Estimates, from a fitted model

Columns: ML-estimated formation enthalpy [eV/atom]; ML-estimated Debye characteristic temperature [K]; ML-estimated modulus of compression [GPa]; ML-estimated melting point [K]
Yb2Si2SeO9: -2.93, 445, 110, 1740
Tl(AuTe)2: -0.14, 116, 33.5, 806
CdPF7: -2.68, 265, 26.4, 606
RbBaF3: -3.64, 245, 38.0, 1299
RbCu3Se2 (Fd-3m, no. 227): -0.54, 195, 38.5, 1084
BeGd2Cl2O3: -3.30, 327, 82, 1773
Sc2Zn (I4/mmm, no. 139): -0.34, 365, 69, 1391
Sm2Zn2S5: -1.73, 298, 70, 1500
MgH4Br2O2: -1.36, 259, 21.4, 561
NCl3: 0.09, 160, 6.8, 192
Hg(SbSe2)2: -0.25, 145, 29.9, 765
VCo2Hg: 0.01, 294, 173, 1373
CoBr3: -0.59, 147, 14.9, 503
La5Sn3: -0.79, 195, 49.5, 1856
Ru7P3: -0.42, 353, 257, 1763
Ni2CuGa: -0.29, 408, 167, 1311
CsN: -0.19, 121, 13.6, 646
Cd4B: 0.05, 200, 63, 725
Ni9S3Os2O22: -1.36, 443, 111, 1438
Li3CrF6: -3.13, 518, 56, 1118
Mo5Pb3: 0.25, 246, 131, 1529
InSn4: -0.05, 148, 47.1, 465
Al2CdMn (Cmcm, no. 63): -0.11, 354, 90, 1115
LuO (lutetium monoxide) (Fm-3m, no. 225): -3.09, 344, 171, 2839
Cr4Si: -0.21, 647, 162, 1866
Sr2As (R-3m): -1.04, 227, 39.2, 1622
ErF4Na (P-6, no. 174): -4.00, 369, 78, 1154
S2SiH4O10: -1.62, 435, 31.6, 572
Na4SnGe2H16: -0.03, 305, 15.3, 468
Al3Mn2Ru: -0.42, 498, 130, 1643
MoSrS4: -1.12, 235, 38.1, 1284
Mo3Nb2: -0.12, 389, 227, 2518